Calculated results with some random noise added

alpha-Al2O3 (R-3c), C on Al's site next to Ga on Al's site
functional: approximate HSE06
transition level for +3/+2 relative to the VBM: 0.08 eV

monoclinic HfO2, La-on-Hf substitution paired with S occupying one O site at nearest-neighbour distance
functional: approximate HSE06
remark: the host may rearrange around La_Hf–S_O(+7); La_Hf–S_O(+7) may not be converged; the host may rearrange around La_Hf(+1); the host may rearrange around S_O(+6); S_O(+6) may not be converged; a level of La_Hf–S_O may be missing
association energy for La_Hf(+1) + S_O(+6) → La_Hf–S_O(+7): 0.77 eV

beta-Ga2O3 (C2/m), Al on Ga's site next to Ca on Ga's site
functional: approximate HSE06
energy gain upon Al_Ga(0) + Ca_Ga(0) → Al_Ga–Ca_Ga(0): 0.21 eV

3C-SiC, nearest-neighbour pair of one B atom in place of a host C atom and one B atom in place of a host C atom
functional: approximate HSE06
transition level above valence band (0/-1): 1.08 eV

alpha-quartz SiO2 (P3221), nearest-neighbour pair of a single B atom replacing Si and the Sn_Si substitutional defect
functional: approximate HSE06
remark: the host may rearrange around B_Si–Sn_Si(+1)
pair binding energy (B_Si(+1) + Sn_Si(0) → B_Si–Sn_Si(+1)): 0.38 eV

HfZrO4 (Pc), C on O's site next to Sc on Hf's site, an ordered alloy
functional: approximate HSE06
binding energy associated with C_O(0) + Sc_Hf(-1) → C_O–Sc_Hf(-1): 0.23 eV

hexagonal GaN, Si_Ga-V_Ga pair
functional: approximate HSE06
0/-1 level below the conduction band minimum: 1.26 eV

monoclinic ZrO2, La on the Zr site next to a Sr_Zr substitution
functional: approximate HSE06
remark: the host may rearrange around La_Zr–Sr_Zr(0); the host may rearrange around La_Zr–Sr_Zr(-1)
(0/-1) level measured from the valence band maximum: 1.17 eV

β-Si3N4, one Mg atom in place of a host Si atom adjacent to substitutional C on the N site
functional: approximate HSE06
remark: C_N–Mg_Si can rearrange into a lower defect
+2/+1 level relative to the VBM: 0.24 eV